Surrogate-model predictions

NdCd(110) on lanthanum hafnate (110)
functional: ML-predicted r2SCAN+rVV10
remark: this method failed a lab check: work of separation
work of separation per unit area: 1.1 J/m^2

Zr$_{5}$Te$_{4}$(110) on Mn$_{2}$Au(001)
functional: ML-predicted r2SCAN+rVV10
work of separation per unit area: 1.7 J/m^2

dimolybdenum boride (211) on tantalum(110)
functional: ML-predicted r2SCAN+rVV10
work of separation per unit area: 5.7 J/m^2

KNdS$_{2}$(0001) on tungsten disulfide (0001)
functional: ML-predicted r2SCAN+rVV10
work of separation per unit area: 0.2 J/m^2

Pn-3m SiC2N4(110) on Fm-3m PbTe(100)
functional: ML-predicted r2SCAN+rVV10
work of separation per unit area: 0.2 J/m^2

tetragonal molybdenum dioxide (001) on silver metasilicate (001)
functional: ML-predicted r2SCAN+rVV10
remark: this method failed a lab check: work of separation
work of separation per unit area: 1 J/m^2

P42/nmc Nb4O5(100) on Cmcm BaPd(010)
functional: ML-predicted r2SCAN+rVV10
work of separation per unit area: 1.7 J/m^2

RuAl$_{2}$(111) on tellurium dioxide (101)
functional: ML-predicted r2SCAN+rVV10
work of separation per unit area: 2.1 J/m^2

tantalum nitride (10-10) (P-62m) on CaAg(111)
functional: ML-predicted r2SCAN+rVV10
work of separation per unit area: 2.9 J/m^2

dirhodium phosphide (111) on thorium dioxide (111)
functional: ML-predicted r2SCAN+rVV10
remark: this method failed a lab check: work of separation
work of separation per unit area: 1.3 J/m^2

aluminum(111) on beryllium aluminate (100) (olivine structure)
functional: ML-predicted r2SCAN+rVV10
remark: this method failed a lab check: a work of adhesion's change between two substrates
interface separation energy: 1.4 J/m^2

cadmium chloride (0001) on RbLaSe$_{2}$(0001)
functional: ML-predicted r2SCAN+rVV10
work of separation per unit area: 0.1 J/m^2

copper aluminum diselenide (110) on magnesium cyanamide (01-12)
functional: ML-predicted r2SCAN+rVV10
work of separation per unit area: 0.3 J/m^2

iridium(111) on AlB2-type yttrium disilicide (10-11)
functional: ML-predicted r2SCAN+rVV10
work of separation per unit area: 4 J/m^2

triiron aluminide (110) on ScPt(110)
functional: ML-predicted r2SCAN+rVV10
work of separation per unit area: 3.2 J/m^2

ScNi$_{2}$(111) on CaAgP(10-10)
functional: ML-predicted r2SCAN+rVV10
remark: this method failed a lab check: work of separation
work of separation per unit area: 2.7 J/m^2

iridium(100) on rhombohedral copper aluminum oxide (11-20)
functional: ML-predicted r2SCAN+rVV10
remark: this method failed a lab check: work of separation
work of separation per unit area: 1.9 J/m^2

titanium silicon carbide (0001) on boron subarsenide (0001)
functional: ML-predicted r2SCAN+rVV10
remark: this method failed a lab check: work of separation
work of separation per unit area: 5.5 J/m^2

R-3m PtCoO2(0001) on Im-3m K(111)
functional: ML-predicted r2SCAN+rVV10
work of separation per unit area: 2.8 J/m^2

AuSn(10-11) on NiMnSb(110)
functional: ML-predicted r2SCAN+rVV10
work of separation per unit area: 1.7 J/m^2

zirconium diselenide (0001) on niobium pentoxide (001)
functional: ML-predicted r2SCAN+rVV10
work of separation per unit area: 0.2 J/m^2

NbPd$_{3}$(112) on titanium dioxide (101) (I4$_{1}$/amd)
functional: ML-predicted r2SCAN+rVV10
remark: this method failed a lab check: work of separation
work of separation per unit area: 1.4 J/m^2

I41md TaP(103) on P63/mmc Zr(10-10)
functional: ML-predicted r2SCAN+rVV10
work of separation per unit area: 4.3 J/m^2

I4/mmm Dy2O2Te(102) on Pnma MoO3(100)
functional: ML-predicted r2SCAN+rVV10
work of separation per unit area: 0.9 J/m^2

molybdenum(100) on calcium sulfate (001)
functional: ML-predicted r2SCAN+rVV10
remark: this method failed a lab check: work of separation
work of separation per unit area: 0.7 J/m^2

Pnnm CrB4(101) on P6/mmm ScB2(11-20)
functional: ML-predicted r2SCAN+rVV10
work of separation per unit area: 4.2 J/m^2

NbPd$_{3}$(101) on tantalum triselenide (001)
functional: ML-predicted r2SCAN+rVV10
work of separation per unit area: 2.5 J/m^2

Cu$_{3}$Al(100) on PtTe(0001)
functional: ML-predicted r2SCAN+rVV10
work of separation per unit area: 1.3 J/m^2

BaMoO$_{3}$(100) on zirconium monotelluride (11-20)
functional: ML-predicted r2SCAN+rVV10
work of separation per unit area: 1.7 J/m^2

platinum diselenide (0001) on Zr$_{2}$Se(010)
functional: ML-predicted r2SCAN+rVV10
work of separation per unit area: 2.2 J/m^2

P-3m1 Ta2C(10-10) on I4/mmm OsAl2(101)
functional: ML-predicted r2SCAN+rVV10
remark: this method failed a lab check: work of separation
work of separation per unit area: 4.5 J/m^2

LaMg(110) on trinickel silicide (110)
functional: ML-predicted r2SCAN+rVV10
work of separation per unit area: 3.7 J/m^2